{"formula": "ScTaNbBi3O11", "sg": "P1, triclinic", "case": "Sc-site Fe (Fe_Sc), under the most favorable growth conditions for the defect", "xc": "ML-r²SCAN with HSE06 band edges", "remark": "further charges may be stable", "formation energy (EF = Eg/2) [eV]": 0.21}
{"formula": "CdS", "sg": "F-43m, cubic", "case": "Cd vacancy (V_Cd), under the most favorable growth conditions for the defect", "xc": "ML-r²SCAN+rVV10 with HSE06 band edges", "remark": "further charges may be stable", "formation energy (EF = Eg/2) [eV]": 2.22}
{"formula": "Ag2Al2OS3", "sg": "C2, monoclinic", "case": "Ag vacancy (V_Ag), under the most favorable growth conditions for the defect", "xc": "ML-r²SCAN with HSE06 band edges", "remark": "further charges may be stable", "formation energy (EF = Eg/2) [eV]": 0.22}
{"formula": "BaLa2O4", "sg": "C2/m, monoclinic", "case": "O vacancy (V_O), under the most favorable growth conditions for the defect", "xc": "ML-r²SCAN+rVV10 with HSE06 band edges", "remark": "further charges may be stable", "formation energy (EF = Eg/2) [eV]": -1.72}
{"formula": "CaAg2GeSe4", "sg": "I222, orthorhombic", "case": "Se-site As (As_Se), under the most favorable growth conditions for the defect", "xc": "ML-r²SCAN+rVV10 with HSE06 band edges", "remark": "further charges may be stable", "formation energy (EF = Eg/2) [eV]": 0.43}
{"formula": "ordered Zr0.5Ti0.5S2", "sg": "P-1, triclinic", "case": "H interstitial (H_i), under the most favorable growth conditions for the defect", "xc": "ML-r²SCAN with HSE06 band edges", "remark": "further charges may be stable", "formation energy (EF = Eg/2) [eV]": 0.57}
{"formula": "Li2WO4", "sg": "Pnma", "case": "O on W's site, in the growth that favours it most", "xc": "ML-r²SCAN with HSE06 band edges", "remark": "further charges may be stable", "formation energy (EF = Eg/2) [eV]": 5.09}
{"formula": "BaCa(CO3)2", "sg": "P21/m", "case": "N on O's site, in the growth that favours it most", "xc": "ML-r²SCAN with HSE06 band edges", "remark": "further charges may be stable", "formation energy (EF = Eg/2) [eV]": 2.01}
{"formula": "Ba2LaAg5S6", "sg": "C2/m, monoclinic", "case": "H interstitial (H_i), under the most favorable growth conditions for the defect", "xc": "ML-r²SCAN with HSE06 band edges", "remark": "further charges may be stable", "formation energy (EF = Eg/2) [eV]": 1.47}
{"formula": "Ac2MgGeO6", "sg": "R-3, rhombohedral", "case": "Ni interstitial (Ni_i)", "xc": "an ML model of the study of a defect (r²SCAN, against HSE06's band edges)", "remark": "further charges may be stable", "mid-gap defect formation energy in the most favourable chemical-potential limit [eV]": 4.40}
{"formula": "GaN", "sg": "P63mc, hexagonal", "case": "Ga-site C (C_Ga), under the most favorable growth conditions for the defect", "xc": "ML-r²SCAN with HSE06 band edges", "remark": "further charges may be stable", "formation energy (EF = Eg/2) [eV]": 4.26}
{"formula": "MgCdO2", "sg": "Cm", "case": "Li on Mg's site, in the growth that favours it most", "xc": "ML-r²SCAN with HSE06 band edges", "remark": "further charges may be stable", "formation energy (EF = Eg/2) [eV]": 1.24}
{"formula": "Cs2Sn2HgMoAu2S10", "sg": "Imm2, orthorhombic", "case": "Sn-site N (N_Sn), under the most favorable growth conditions for the defect", "xc": "ML-r²SCAN with HSE06 band edges", "remark": "further charges may be stable", "formation energy (EF = Eg/2) [eV]": 3.22}
{"formula": "Cd2(SO4)(OH)2", "sg": "C2/c, monoclinic", "case": "Cd-site I (I_Cd), under the most favorable growth conditions for the defect", "xc": "ML-r²SCAN with HSE06 band edges", "remark": "further charges may be stable", "formation energy (EF = Eg/2) [eV]": 2.00}
{"formula": "CdAs2", "sg": "I4122", "case": "N on As's site, in the growth that favours it most", "xc": "ML-r²SCAN+rVV10 with HSE06 band edges", "remark": "further charges may be stable", "formation energy (EF = Eg/2) [eV]": 2.45}
{"formula": "Co2HgSnTe4", "sg": "I-42m, tetragonal", "case": "Co on the Hg site (Co_Hg), under the most favorable growth conditions for the defect", "xc": "ML-r²SCAN+rVV10 with HSE06 band edges", "remark": "further charges may be stable", "formation energy (EF = Eg/2) [eV]": 0.48}
{"formula": "Hf3O3N2", "sg": "Cmcm, orthorhombic", "case": "Hf-site Cr (Cr_Hf)", "xc": "an ML model of the study of a defect (r²SCAN, against HSE06's band edges)", "remark": "further charges may be stable", "mid-gap defect formation energy in the most favourable chemical-potential limit [eV]": 2.34}
{"formula": "ordered InAs0.75P0.25", "sg": "P-43m, cubic", "case": "In-site Ni (Ni_In), under the most favorable growth conditions for the defect", "xc": "ML-r²SCAN+rVV10 with HSE06 band edges", "remark": "further charges may be stable", "formation energy (EF = Eg/2) [eV]": 1.97}
{"formula": "NaPbB5O9", "sg": "P21/c", "case": "Ho on Na's site, in the growth that favours it most", "xc": "ML-r²SCAN with HSE06 band edges", "remark": "further charges may be stable", "formation energy (EF = Eg/2) [eV]": 1.31}
{"formula": "AgPdSbS3", "sg": "P212121, orthorhombic", "case": "Pd on the Sb site (Pd_Sb), under the most favorable growth conditions for the defect", "xc": "ML-r²SCAN with HSE06 band edges", "remark": "further charges may be stable", "formation energy (EF = Eg/2) [eV]": 1.33}
{"formula": "CaGe2P2", "sg": "P42mc", "case": "Yb on Ca's site, in the growth that favours it most", "xc": "ML-r²SCAN with HSE06 band edges", "remark": "further charges may be stable", "formation energy (EF = Eg/2) [eV]": 0.13}
{"formula": "ordered Ga0.25Al0.75Sb", "sg": "P-43m, cubic", "case": "Ga-site Au (Au_Ga)", "xc": "an ML model of the study of a defect (r²SCAN+rVV10, against HSE06's band edges)", "remark": "further charges may be stable", "mid-gap defect formation energy in the most favourable chemical-potential limit [eV]": 1.48}
{"formula": "Sr5Mo2N7", "sg": "P-1, triclinic", "case": "H interstitial (H_i), under the most favorable growth conditions for the defect", "xc": "ML-r²SCAN with HSE06 band edges", "remark": "further charges may be stable", "formation energy (EF = Eg/2) [eV]": 0.87}